crystal, symmetry, method, reflectance at 450 nm [%]
Zr8AlCo3As2Pt, R-3m, ML-r²SCAN, 49
AlGa3Zr4Y2, #115, ML-r²SCAN, 49
In2ZrHf3, #65, ML-r²SCAN, 51
Au4ZnLa2, Pbam, ML-r²SCAN, 49
As4Po3, R-3m, ML-r2SCAN+rVV10, 80
Ga2Hf3, #123, ML-r²SCAN, 42
GaHf2Si, #11, ML-r²SCAN, 45
Zn2Pt5Hf, #139, ML-r²SCAN, 57
PdW2Cr, #123, ML-r²SCAN, 58
Bi2Y3Se, #164, ML-r²SCAN, 38
Ac2GaSi4Ir2PtRh4, #115, ML-r²SCAN, 45
Pd6Sr5Y, #65, ML-r²SCAN, 45